At the ML-r2SCAN+U level, MnNbVO6 [P2_1/m] shows a VB1–VB2 splitting in the spin channel of the VBM of 0.013 eV.
At the ML-r2SCAN+rVV10 level, trigonal Pd3P2S8(0001) with a cubic NiMnSb(111) overlayer shows a minimum interfacial distance of 2.21 Å.
According to ML-DFT (PBEsol), Ti3MoZn4 [I4/mmm] has a theoretical density of 7.09 g/cc.
At the ML-r2SCAN+rVV10 shifted to the HSE06 gap level, N12H6Se4 [P-1] shows a V-number of 11.7.
At the ML-r2SCAN meta-GGA level, the (110) surface of Cd2ZnSe3 [Imm2] shows an estimated E_gap at the surface of 1.20 eV.
According to ML-r2SCAN shifted to the HSE06 gap+SOC, KInCu2Br4 [I222] has a theoretical maximum power conversion efficiency of a 0.5 μm thick solar cell from direct absorption of 2.7 %.
According to ML-r2SCAN meta-GGA, ScPt5Si [P4/mmm] has a hyperbolic window width of 0.000 eV.
At the ML-r2SCAN+rVV10 level, Pb2CdS3 [P2_1/m] shows a lateral contraction ratio ν of 0.293.
According to ML-r2SCAN meta-GGA, Rh2Ba3O5I2 [I4/mmm] has an interband part of Im ε(ω) at a photon energy of 3 eV of 2.67.
At the ML-r2SCAN+rVV10 and r2SCAN level, Mg6Au4Se9O3 [C222] shows an average ħω_LO of 32.1 meV.
At the ML-r2SCAN meta-GGA level, AcLaAl3Ga3O12 [Fmm2] shows a lateral contraction ratio ν of 0.265.
At the ML-r2SCAN meta-GGA level, Hf4AlSi [I422] shows a Debye temperature of 346 K.